Rough figures, taken from calculations and perturbed at random.

Density functional theory with approximate r2SCAN+rVV10 with HSE06 band edges puts the hole barrier from the lower sheet into the upper for a vertical MoSeS/Mo₀.₅W₀.₅S₂ heterostructure of monolayers (remark: this method failed a lab check: barrier for holes) at about -0.05 eV.
The approximate r2SCAN meta-GGA prediction for the upper bound on the migration barrier (in all three dimensions) of interstitial W (Wᵢ) diffusion in ordered crystalline IGZO (P2/m, q=+4) (remark: In r2SCAN a form with the displaced host atom further from the guest, or the host further rearranged, lies up to 0.8 eV below the lowest compact form) is about 2.60 eV.
The migration barrier (in all three dimensions) that approximate r2SCAN meta-GGA assigns to interstitial N (Nᵢ) diffusion in cadmium telluride (q=+1, unpaired electrons: 2) is about 1.46 eV.
With the approximate r2SCAN meta-GGA functional, the upper bound on the migration barrier (in all three dimensions) for interstitial W (Wᵢ) diffusion in 4H-silicon carbide (P6₃mc, q=0) works out to 3.68 eV.
In the approximate r2SCAN+rVV10 with HSE06 band edges description of YPt₂(100) [Fd-3m] on BeS(100) [F-43m] (remark: this method failed a lab check: a barrier's change between two metals on one substrate), the electron barrier is 1.29 eV.
Within approximate r2SCAN meta-GGA, the segregation energy (from the interior of Si) for Cl as an interstitial at the interface of Si0.5Ge0.5 on Si(001) (0.84×10¹⁴ per cm²) (remark: the alloy is an ordered stand-in) comes to -0.1 eV.
With the approximate r2SCAN+rVV10 with HSE06 band edges functional, the hole barrier for monolayer MoSe2 on WSi2(110) (remark: this method failed a lab check: a barrier's change between two contacts, against spectra) works out to about 1.29 eV.
If approximate r2SCAN+rVV10 is used for monolayer WSi2N4 on RuAl(110), the resulting unrelaxed work of separation is about 0.5 J/m².
Approximate r2SCAN meta-GGA | nickel containing dissolved iridium at 900 kelvin | free energy of segregation to grain boundaries | about -0.41 eV
If approximate r2SCAN meta-GGA is used for migration of the Co_Cu–V_Cu pair in copper, the resulting activation energy of diffusion is about 2.2 eV.
Turning to the CaZrO₃(100) [Pnma]/Na₃OCl(110) [Pm-3m] heterojunction, the approximate r2SCAN+rVV10 with HSE06 band edges conduction offset (film less substrate) amounts to about 0.40 eV.
The predicted binding energy (positive if they attract) (Fermi level at the conduction band's bottom) for Al on Si's site next to Mg on Si's site in beta-Si3N4 (P63/m), using approximate HSE06 hybrid DFT, is about -1.5 eV.
The value we adopt for the approximate r2SCAN meta-GGA top of the highest hop in which the guest moves of migration of the Ta_Hf–V_Hf pair in monoclinic hafnium oxide (P2₁/c, q=-3) is 3.40 eV.
The approximate r2SCAN+rVV10 with HSE06 band edges prediction for the electron barrier from the lower sheet into the upper of a vertical CdPSe₃/HfNI heterostructure of monolayers is 0.20 eV.
The short answer is that the approximate HSE06 hybrid DFT metastable transition level below conduction band (+2/+1) for a defect pair of H at an interstitial site and a F dopant on an O site in C-type yttrium oxide is about 0.4 eV.
The value we adopt for the approximate r2SCAN (VASP, relaxed) segregation energy from the bulk of In substituting for Si in plane 5 (site 4, 4 Si neighbors) at the a-Ti₀.₃₃Si₀.₆₇/Si interface, sample 4 is -0.12 eV.
